Surrogate-model predictions

polar orthorhombic HfO2, interstitial N (N_i) diffusion, +1 charge state by surrogate r2SCAN => migration barrier 1.43 eV
θ-Al2O3 in C2/m, Cu on Al's site next to Mg on Al's site by estimated HSE06 => E_bind (isolated defects minus complex) for neutral defects 0.51 eV
4H-SiC in P63mc, Sn on Si's site next to vanadium (V, which isn't a vacancy) on Si's site by estimated HSE06 => E_bind (isolated defects minus complex) for Sn_Si× + vanadium_Si• -> (Sn_Si–vanadium_Si)• 0.12 eV